Machine-learning estimates, not calculations

Pmn21 AgCd2GaS4(100)/Fm-3m CaO(100) | estimated r2SCAN+rVV10 | ideal work of separation: 0.7 J m⁻²